Properties predicted by machine learning for real and hypothetical materials (not first-principles results).

Task: estimate the ML-HSE06 + SOC result for the InAlP (In fraction 0.625)/InGaAs (In fraction 0.0625) heterojunction, pseudomorphic on AlAs(001) (remark: this method failed a lab check).
Answer: conduction band offset of In0.0625Ga0.9375As with respect to In0.625Al0.375P -0.41 eV

Task: estimate the ML-HSE06 + SOC result for the Al0.5625Ga0.4375As0.1875Sb0.8125/InAsSb (Sb fraction 0.25) heterojunction, pseudomorphic on Al0.9375Ga0.0625Sb(001) (remark: this method failed a lab check).
Answer: conduction band offset of InAs0.75Sb0.25 with respect to Al0.5625Ga0.4375As0.1875Sb0.8125 -1.15 eV

Task: estimate the ML-HSE06 + SOC result for the In0.6875Al0.25Ga0.0625As0.5625P0.4375/InP heterojunction, pseudomorphic on AlAs0.125P0.875(001) (remark: this method failed a lab check).
Answer: conduction band offset of InP with respect to In0.6875Al0.25Ga0.0625As0.5625P0.4375 -0.12 eV

Q: What does ML-HSE06 + SOC give for Zn0.9375Mg0.0625S0.25Te0.75/ZnS0.125Te0.875 on GaSb(001) (remark: this method failed a lab check)?
A: The conduction band offset of ZnS0.125Te0.875 with respect to Zn0.9375Mg0.0625S0.25Te0.75 is 0.20 eV.

Task: estimate the ML-HSE06 + SOC result for the In0.25Ga0.75As0.25Sb0.75/GaAsSb (Sb fraction 0.375) heterojunction, pseudomorphic on GaAs0.75Sb0.25(001) (remark: this method failed a lab check).
Answer: conduction band offset of GaAs0.625Sb0.375 with respect to In0.25Ga0.75As0.25Sb0.75 -0.10 eV

Task: estimate the ML-HSE06 + SOC result for the InGaSb (In fraction 0.125)/In0.5625Al0.4375As0.6875Sb0.3125 heterojunction, pseudomorphic on GaSb(110) (remark: this method failed a lab check).
Answer: conduction band offset of In0.5625Al0.4375As0.6875Sb0.3125 with respect to In0.125Ga0.875Sb -0.30 eV

Q: What does ML-HSE06 + SOC give for the InGaAs (In fraction 0.25)/Si0.25Ge0.65625Sn0.09375 heterojunction, pseudomorphic on GaAs(110) (remark: this method failed a lab check)?
A: The conduction band offset of Si0.25Ge0.65625Sn0.09375 with respect to In0.25Ga0.75As is 0.13 eV.

Task: estimate the ML-HSE06 + SOC result for Al0.8125Ga0.1875Sb/In0.375Ga0.625Sb on InP(001) (remark: this method failed a lab check).
Answer: conduction band offset of In0.375Ga0.625Sb with respect to Al0.8125Ga0.1875Sb -0.22 eV

Q: What does ML-HSE06 + SOC give for the CdSe/CdMgSe (Cd fraction 0.8125) heterojunction, pseudomorphic on AlP0.25Sb0.75(110) (remark: this method failed a lab check)?
A: The conduction band offset of Cd0.8125Mg0.1875Se with respect to CdSe is 0.21 eV.

Q: What does ML-HSE06 + SOC give for In0.5Al0.5As/In0.8125Ga0.1875As on GaAs(001) (remark: this method failed a lab check)?
A: The conduction band offset of In0.8125Ga0.1875As with respect to In0.5Al0.5As is -0.68 eV.

Q: What does ML-HSE06 + SOC give for In0.75Al0.25As/AlAs0.4375Sb0.5625 on InP(001) (remark: this method failed a lab check)?
A: The conduction band offset of AlAs0.4375Sb0.5625 with respect to In0.75Al0.25As is 0.74 eV.

Task: estimate the ML-HSE06 + SOC result for Mg0.1875Zn0.8125O/GaN on Mg0.3125Zn0.6875O(0001) (remark: this method failed a lab check).
Answer: conduction band offset of GaN with respect to Mg0.1875Zn0.8125O 0.03 eV

Q: What does ML-HSE06 + SOC give for the AlAsP (P fraction 0.5625)/AlGaP (Al fraction 0.625) heterojunction, pseudomorphic on GaP(001) (remark: this method failed a lab check)?
A: The conduction band offset of Al0.625Ga0.375P with respect to AlAs0.4375P0.5625 is 0.20 eV.

Q: What does ML-HSE06 + SOC give for the SiGe (Ge fraction 0.5)/GeSn (Sn fraction 0.125) heterojunction, pseudomorphic on Si0.25Ge0.75(001) (remark: this method failed a lab check)?
A: The conduction band offset of Ge0.875Sn0.125 with respect to Si0.5Ge0.5 is 0.19 eV.

Task: estimate the ML-HSE06 + SOC result for AlAs0.5P0.5/In0.3125Ga0.6875P on Zn0.4375Mg0.5625S(110) (remark: this method failed a lab check).
Answer: conduction band offset of In0.3125Ga0.6875P with respect to AlAs0.5P0.5 0.39 eV

Task: estimate the ML-HSE06 + SOC result for the AlGaSb (Al fraction 0.5625)/GaAsSb (Sb fraction 0.4375) heterojunction, pseudomorphic on AlAs0.4375Sb0.5625(001) (remark: this method failed a lab check).
Answer: conduction band offset of GaAs0.5625Sb0.4375 with respect to Al0.5625Ga0.4375Sb -0.60 eV

Q: What does ML-HSE06 + SOC give for GaAs/GaAs0.8125Sb0.1875 on Si(001) (remark: this method failed a lab check)?
A: The conduction band offset of GaAs0.8125Sb0.1875 with respect to GaAs is -0.02 eV.

Q: What does ML-HSE06 + SOC give for the MgTe/InAlSb (In fraction 0.75) heterojunction, pseudomorphic on CdTe(001) (remark: this method failed a lab check)?
A: The conduction band offset of In0.75Al0.25Sb with respect to MgTe is -1.06 eV.

Q: What does ML-HSE06 + SOC give for In0.75Ga0.25P/Zn0.8125Cd0.1875S0.5625Se0.4375 on GaAs(001) (remark: this method failed a lab check)?
A: The conduction band offset of Zn0.8125Cd0.1875S0.5625Se0.4375 with respect to In0.75Ga0.25P is 0.12 eV.

Task: estimate the ML-HSE06 + SOC result for the In0.5Ga0.5As0.9375Sb0.0625/Al0.9375Ga0.0625P0.25Sb0.75 heterojunction, pseudomorphic on In0.75Al0.25As(001) (remark: this method failed a lab check).
Answer: conduction band offset of Al0.9375Ga0.0625P0.25Sb0.75 with respect to In0.5Ga0.5As0.9375Sb0.0625 0.94 eV

Q: What does ML-HSE06 + SOC give for the AlGaAs (Al fraction 0.3125)/Si0.28125Ge0.65625Sn0.0625 heterojunction, pseudomorphic on Si0.75Ge0.25(001) (remark: this method failed a lab check)?
A: The conduction band offset of Si0.28125Ge0.65625Sn0.0625 with respect to Al0.3125Ga0.6875As is -0.18 eV.

Task: estimate the ML-HSE06 + SOC result for the In0.125Al0.1875Ga0.6875N/InAlN (In fraction 0.125) heterojunction, pseudomorphic on GaN(0001) (remark: this method failed a lab check).
Answer: conduction band offset of In0.125Al0.875N with respect to In0.125Al0.1875Ga0.6875N 0.80 eV

Task: estimate the ML-HSE06 + SOC result for the InGaAs (In fraction 0.6875)/InAlSb (In fraction 0.375) heterojunction, pseudomorphic on InAs0.25P0.75(110) (remark: this method failed a lab check).
Answer: conduction band offset of In0.375Al0.625Sb with respect to In0.6875Ga0.3125As 0.92 eV

Q: What does ML-HSE06 + SOC give for the InAlSb (In fraction 0.0625)/In0.25Al0.75As0.125Sb0.875 heterojunction, pseudomorphic on InP(001) (remark: this method failed a lab check)?
A: The conduction band offset of In0.25Al0.75As0.125Sb0.875 with respect to In0.0625Al0.9375Sb is 0.02 eV.

Task: estimate the ML-HSE06 + SOC result for the In0.25Ga0.75As0.25Sb0.75/HgCdSe (Hg fraction 0.3125) heterojunction, pseudomorphic on GaSb(001) (remark: this method failed a lab check).
Answer: conduction band offset of Hg0.3125Cd0.6875Se with respect to In0.25Ga0.75As0.25Sb0.75 -0.55 eV

Q: What does ML-HSE06 + SOC give for the InGaAs (In fraction 0.0625)/GaAs heterojunction, pseudomorphic on In0.5Al0.5As0.375P0.625(001) (remark: this method failed a lab check)?
A: The conduction band offset of GaAs with respect to In0.0625Ga0.9375As is 0.08 eV.

Q: What does ML-HSE06 + SOC give for the SiGe (Ge fraction 0.03125)/InAlAs (In fraction 0.5625) heterojunction, pseudomorphic on GaAs(110) (remark: this method failed a lab check)?
A: The conduction band offset of In0.5625Al0.4375As with respect to Si0.96875Ge0.03125 is 0.34 eV.

Q: What does ML-HSE06 + SOC give for the In0.375Ga0.625As0.25P0.75/Ge heterojunction, pseudomorphic on ZnSe0.75Te0.25(110) (remark: this method failed a lab check)?
A: The conduction band offset of Ge with respect to In0.375Ga0.625As0.25P0.75 is -0.16 eV.

Q: What does ML-HSE06 + SOC give for the GaSb/In0.25Ga0.75As0.5625Sb0.4375 heterojunction, pseudomorphic on In0.875Al0.125As(001) (remark: this method failed a lab check)?
A: The conduction band offset of In0.25Ga0.75As0.5625Sb0.4375 with respect to GaSb is -0.57 eV.

Task: estimate the ML-HSE06 + SOC result for Si0.125Ge0.875/Ge0.96875Sn0.03125 on GaAs(001) (remark: this method failed a lab check).
Answer: conduction band offset of Ge0.96875Sn0.03125 with respect to Si0.125Ge0.875 -0.07 eV

Q: What does ML-HSE06 + SOC give for the Si/InGaAs (In fraction 0.125) heterojunction, pseudomorphic on Ge0.90625Sn0.09375(001) (remark: this method failed a lab check)?
A: The conduction band offset of In0.125Ga0.875As with respect to Si is 0.52 eV.

Q: What does ML-HSE06 + SOC give for Hg0.0625Mg0.9375S/ZnSe on GaAs(001) (remark: this method failed a lab check)?
A: The conduction band offset of ZnSe with respect to Hg0.0625Mg0.9375S is -0.14 eV.